Machine-learning estimates for materials that may not exist (not simulated directly).

Q: What does ML-r²SCAN+rVV10 with HSE06 band edges give for NiAl(110) on BeO(10−10) (wurtzite structure)?
A: The electron Schottky barrier is 5.12 eV.